The numbers that follow are not calculations or measurements: all are machine-learned estimates of what the specified method would give. Some random noise has been added.

For Si (Fd-3m) with the F interstitial sitting right next to the Ru_i defect (remark: all defects neutral), the defect-defect binding energy at the ML-estimated HSE06 level of theory is 0.46 eV.
For reference, the ML-estimated HSE06 defect binding energy (pair and separate parts all uncharged, positive means bound) for the Na_i defect and a substitutional Co atom side by side in germanium is 1.54 eV.
Turning to an interstitial N atom immediately neighbouring the Hf_i defect in SiGe, ordered as zinc blende (the real alloy is random), the ML-estimated HSE06 association energy (energy released on pairing, with all species neutral) amounts to about 2.6 eV.
Turning to Ni at an interstitial site paired with interstitial Na at nearest-neighbour distance in silicon, the ML-estimated HSE06 binding energy (cost of moving the two defects far apart, all species neutral) amounts to 1.3 eV.
Modelling SiGe, ordered as zinc blende (the real alloy is random) with the Zn_Ge substitutional defect sitting right next to a single Ru interstitial with ML-estimated HSE06, one finds that the pair binding strength (energy by which the neutral pair lies below its separate neutral constituents) is 1.8 eV.
According to ML-estimated HSE06, the binding energy for the first-neighbour pair formed by a single As atom replacing Si and the Ca-on-Si substitution in Si (remark: all defects neutral) equals 1.90 eV.
Going by ML-estimated HSE06, the pair binding energy (energy of the isolated neutral defects minus that of the neutral pair) for substitutional Sb and substitutional Sb on the Si site on neighbouring sites in silicon should be 0.5 eV.
With the ML-estimated HSE06 functional, the interstitial binding energy (relative to the existing neutral cluster and a distant neutral interstitial, positive if bound) for interstitial Hf held at the MgV cluster in silicon works out to 3.0 eV.
[ML-estimated HSE06] The pairwise binding energy for a single Co atom replacing Ge adjacent to substitutional Br on the Ge site in Ge (Fd-3m) (remark: all defects neutral) is 1.7 eV.
The pairwise binding energy obtained with ML-estimated HSE06 for Nb at a site normally held by Ge and interstitial Zn on neighbouring sites in germanium (remark: all defects neutral) is 1.5 eV.
Turning to a pair of adjacent defects in silicon comprising interstitial Cl and Ba occupying one Si site, the ML-estimated HSE06 association energy (energy released on pairing, with all species neutral) amounts to 2.1 eV.
In this work, the binding energy (neutral pair relative to its separate neutral parts, positive if bound) for a defect pair in silicon with Ca at a site normally held by Si next to an interstitial Mo atom at the ML-estimated HSE06 level is 2.6 eV.
